ML-r2SCAN predicts that RhPtPd<sub>6</sub> [Pmm2, orthorhombic] has an imaginary part of the interband dielectric function at 2 eV of 21.2.

ML-r²SCAN shifted to the HSE06 gap gives Na3In3PbO8 [R-3m] a RI at 589 nm (polarization ⊥ c) of 1.98.

ML-r2SCAN gives Ba<sub>2</sub>PtAu [Pmc2<sub>1</sub>, orthorhombic] an ω<sub>p</sub>,max of 3.66 eV.

ML-r²SCAN+U predicts that Ni5TiO4(InO3)2 [Pmc21] has a m<sub>e</sub>* along c of 0.83 m₀.